CrSb (10-10)/rhombohedral GeTe (11-20) stack by ML-r2SCAN+rVV10 with HSE06 band edges (remark: this method failed a lab check) → barrier height ΦBn 0.62 eV
lanthanum zinc oxide (La6Zn4O13) (Cm, #8) by ML-r²SCAN (remark: without LO-TO splitting) → highest-frequency Γ mode without LO–TO splitting 625 cm^-1
Cd(0001) on Nb-ended NbB2(0001) (aluminium diboride structure) by ML-r2SCAN+rVV10 (remark: this method failed a lab check) → interface separation energy 2.95 J/m^2
barium magnesium gallium nitride (BaMg2Ga2N4) (Cm, #8), at 300 K by ML-r²SCAN → isotopically pure κph 9.5 W/m-K
hafnium niobium indium nitride (Hf3Nb9In2N8) (Fm-3m, #225) by ML-r²SCAN → incompressibility 236 GPa
hexagonal CdSe (11-20)/BaZrO3 (110) heterojunction by ML-r2SCAN+rVV10 with HSE06 band edges → valence band offset (CdSe relative to BaZrO3) 1.64 eV
BaPt3Zn2 intermetallic (Cmmm, #65), (110)-oriented surface by ML-RPBE → RPBE-calculated nitrogen adsorption energy ΔE_N* 0.92 eV
NiFe2SnO6 (P1) by ML-r2SCAN+U and HSE06 → total (electronic + ionic) dielectric constant 15.0
lanthanum tantalum aluminum germanide (La3TaAl3Ge2) (P-62m, #189) by ML-r²SCAN → room-temperature resistivity 116 μΩ cm
K2Li4AsP (Pmm2, #25), Li antisite on the P site (LiP) by ML-DD-RSH-CAM (remark: further charges may be stable) → (+/0) charge transition level above the VBM 1.31 eV
tin iridium oxide (Sn2IrO6) (C2/c, #15) by ML-HSE → estimated VBM–CBM gap 1.07 eV
β-Ga1.5In0.5O3/β-Ga1.25Al0.75O3 heterojunction (substrate: β-Ga2O3(010)) by an ML model of a dielectric-dependent hybrid with spin–orbit coupling (remark: this method failed a lab check) → valence band offset (β-In0.5Ga1.5O3 relative to β-Al0.75Ga1.25O3) 0.01 eV
amorphous Co67B16Fe17 by ML-r²SCAN (remark: a learned potential made the glass; the modulus is about 15% above a fully relaxed glass's) → Young's modulus E 172 GPa
potassium thallium cadmium fluoride (K2TlCdF8) (Pmmm, #47) by ML-HSE → estimated VBM–CBM gap 0.52 eV
Hf3Mn2Co4Ni12As12 (P4/mmm, #123) by ML-HSE → estimated VBM–CBM gap 0.00 eV
Zr4InB7 (P-3m1) by ML-r²SCAN → plasma frequency 3.51 eV
palladium hafnium oxide (Pd2HfO6) (P-31m, #162) by ML-r²SCAN → electron effective mass m* 1.06 m_0
Na5In10Se5O10F3 (P21/c), at 300 K by ML-r²SCAN → isotopically pure κph 1.59 W/m-K
Ir3Te2 (I4/mmm) by ML-rev-vdW-DF2 → estimated VBM–CBM gap 0.00 eV
glassy (B2O3)0.587(HfO2)0.347(La2O3)0.066 by ML-r2SCAN+rVV10 (remark: a learned potential made the glass) → mass density 4.27 g/cm3
ZnO (0001) covered by NbB by ML-r2SCAN with HSE06 band edges (remark: this method failed a lab check) → barrier height ΦBn -0.49 eV
tin zirconium selenide (SnZrSe3) (R-3, #148) by ML-r²SCAN → estimated VBM–CBM gap 0.60 eV
CaTi on top of a-Al2O3 by ML-r²SCAN (remark: a learned potential made the glass; this method failed a lab check) → effective work function 3.27 eV
CeS2I2 (C2/m, #12) by ML-r2SCAN+rVV10 → effective hole mass 4.9 m_0